Estimates, from a fitted model

For each compound: ML-estimated enthalpy of formation ΔH_f [eV/atom]; ML-estimated volume per atom [Å³]; ML-estimated shear modulus [gigapascals]; ML-estimated thermal conductivity λ [W/(cm K)]; ML-estimated highest phonon frequency ω_max [cm⁻¹]
Ir₀.₆₃₆₅Mo₀.₀₃₃₅S₂, -0.47 16.92 70 0.098 479
Cu₈GeTe₆, -0.14 21.8 22.2 0.0112 227
VGe₆Se₆ (Immm), -0.32 22.4 24.9 0.0095 272
K₃LuH₆F₁₂, -2.60 12.80 9.3 0.0117 1858
Pr₅V₃, 0.06 26.3 16.9 0.0188 213
GeNiO₃, -1.72 9.82 95 0.097 744
PbCr₂O₄, -2.00 12.29 51 0.0338 665
Tm₂TeO₂, -3.25 18.51 43.0 0.0404 503
Mg14Ir5O24, -2.25 10.46 64 0.054 738
Cs3In9CF31, -2.74 15.74 18.8 0.0119 829
TbH₂Cl, -1.30 14.79 26.4 0.0401 1329
Ca₂Tb, 0.00 39.8 11.0 0.155 150
Co₁.₉₂O₀.₈₅₅Se₀.₀₄₅S₀.₁₈, -0.69 10.79 56 0.0315 531
HoAl₄In₈, -0.14 22.7 21.3 0.279 247
ZrFe2Si2, -0.64 13.70 96 0.085 454
Y2Pt, -0.94 25.0 24.7 0.0471 177